Machine-learning estimates, not calculations

[ML-hybrid DFT (HSE06)] beta-silicon nitride, complex of Mg on the Si site and C on the N site: pair binding energy for (C_N–Mg_Si)⁻² formed from C_N⁰ + Mg_Si⁻² (> 0 is attractive) = -0.33 eV
[ML-hybrid DFT (HSE06)] monoclinic HfO2 (P21/c), Lu on Hf's site next to interstitial C: pair binding energy for (Lu_Hf–Cᵢ)⁺³ formed from Lu_Hf⁻¹ + Cᵢ⁺⁴ (> 0 is attractive) = 1.21 eV
[surrogate hybrid DFT (HSE06)] cubic diamond (carbon), complex of a Li interstitial defect and Mg at a substitutional site: pair binding energy for (Mg_C–Liᵢ)⁻¹ formed from Mg_C⁻² + Liᵢ⁺¹ (> 0 is attractive) = 4.25 eV
[ML-predicted hybrid DFT (HSE06)] zinc-blende aluminum arsenide (F-43m), complex of Ti on the Al site and Sr on the Al site: pair binding energy for (Sr_Al–Ti_Al)⁺¹ formed from Sr_Al⁰ + Ti_Al⁺¹ (> 0 is attractive) = 0.3 eV
[estimated hybrid DFT (HSE06)] diamond cubic silicon, complex of Pd at a substitutional site and Ge at a substitutional site: pair binding energy for (Ge_Si–Pd_Si)⁻¹ formed from Ge_Si⁰ + Pd_Si⁻¹ (> 0 is attractive) = 0.01 eV
[ML-hybrid DFT (HSE06)] corundum (aluminum oxide), complex of Y on the Al site and In on the Al site: pair binding energy for (In_Al–Y_Al)⁰ formed from In_Al⁰ + Y_Al⁰ (> 0 is attractive) = 0.05 eV
[ML-predicted hybrid DFT (HSE06)] diamond-cubic germanium, complex of an O interstitial defect and Te at a substitutional site: pair binding energy for neutral defects (> 0 is attractive) = 0.11 eV
[ML-hybrid DFT (HSE06)] MgO (Fm-3m), Ag on Mg's site next to Al on Mg's site: pair binding energy for neutral defects (> 0 is attractive) = 4.73 eV
[ML-estimated hybrid DFT (HSE06)] 2H-molybdenum disulphide, complex of a Na interstitial defect and O on the S site: pair binding energy for (O_S–Naᵢ)⁺¹ formed from O_S⁰ + Naᵢ⁺¹ (> 0 is attractive) = 0.1 eV
[ML-predicted hybrid DFT (HSE06)] wurtzite gallium nitride, complex of a Cu interstitial defect and In on the Ga site: pair binding energy for (In_Ga–Cuᵢ)⁺² formed from In_Ga⁰ + Cuᵢ⁺² (> 0 is attractive) = 0.04 eV
[ML-predicted hybrid DFT (HSE06)] HfZrO4 (Pc), Re on Hf's site next to Re on Hf's site, an ordered alloy: pair binding energy for (Re_Hf–Re_Hf)⁻⁴ formed from Re_Hf⁻² + Re_Hf⁻² (> 0 is attractive) = 0.19 eV
[surrogate hybrid DFT (HSE06)] 4H-silicon carbide, complex of Mg on the C site and B on the Si site: pair binding energy for n-type limit, E_F = E_c (> 0 is attractive) = -0.43 eV
[surrogate hybrid DFT (HSE06)] zinc-blende SiGe, complex of Pd on the Si site and Hf on the Si site, atomically ordered alloy: pair binding energy for (Hf_Si–Pd_Si)⁰ formed from Hf_Si⁰ + Pd_Si⁰ (> 0 is attractive) = 0.13 eV
[ML-estimated hybrid DFT (HSE06)] m-zirconium dioxide, complex of Fe on the Zr site and Ca on the Zr site: pair binding energy for (Ca_Zr–Fe_Zr)⁻⁴ formed from Ca_Zr⁻² + Fe_Zr⁻² (> 0 is attractive) = -0.61 eV
[ML-estimated hybrid DFT (HSE06)] wurtzite ZnO (P63mc), Fe on Zn's site next to Ga on Zn's site: pair binding energy for (Fe_Zn–Ga_Zn)⁺¹ formed from Fe_Zn⁰ + Ga_Zn⁺¹ (> 0 is attractive) = 0.02 eV
[ML-predicted hybrid DFT (HSE06)] wurtzite aluminum nitride, complex of Cl on the N site and Ca on the Al site: pair binding energy for neutral defects (> 0 is attractive) = 4.72 eV